# Approximate values from a learned model

ML-HSE06+SOC gives InAs/GaAs0.1875Sb0.8125 on Al0.875Ga0.125Sb(001) (remark: this method failed a lab check) a barrier height for electrons going from the first layer to the second layer of 0.60 eV.
ML-HSE06+SOC gives the Ga0.75In0.25As–Ge0.625Si0.375 heterointerface on a (001) InP substrate (remark: this method failed a lab check) a barrier height for electrons going from the first layer to the second layer of 0.07 eV.
ML-HSE06+SOC predicts that the In0.625Ga0.375As0.9375P0.0625–GaSb heterointerface on a (110) InAs substrate (remark: this method failed a lab check) has a barrier height for electrons going from the first layer to the second layer of 1.02 eV.
ML-HSE06+SOC gives In0.5625Al0.4375P/GaAs0.5625P0.4375 on GaAs0.375P0.625(110) (remark: this method failed a lab check) a barrier height for electrons going from the first layer to the second layer of 0.49 eV.
ML-HSE06+SOC gives In0.125Ga0.875As/GaAs0.625Sb0.375 on GaSb(001) (remark: this method failed a lab check) a barrier height for electrons going from the first layer to the second layer of 0.24 eV.
ML-HSE06+SOC predicts that AlSb/In0.9375Al0.0625As on In0.9375Al0.0625As(001) (remark: this method failed a lab check) has a barrier height for electrons going from the first layer to the second layer of -1.25 eV.
ML-HSE06+SOC predicts that the GaAs–Ga0.25In0.75As heterointerface on a (001) GaAs substrate (remark: this method failed a lab check) has a barrier height for electrons going from the first layer to the second layer of -0.53 eV.
ML-HSE06+SOC predicts that the Al0.1875Ga0.8125As0.25Sb0.75–Al0.5In0.5As heterointerface on a (001) InAs substrate (remark: this method failed a lab check) has a barrier height for electrons going from the first layer to the second layer of -0.19 eV.